Learned estimates of DFT results for materials that may not exist (not first-principles results):

| formula | method | remark | unrelaxed work of separation [J m⁻²] |
|---|---|---|---|
| film of InRu on amorphous ZrO2 | ML-DFT-r2SCAN | a learned potential made the glass | 0.50 |
| film of crystalline AlTc on amorphous HfO2, with 4.5 interfacial O atoms per nm² | ML-DFT-r2SCAN | a learned potential made the glass | 3.00 |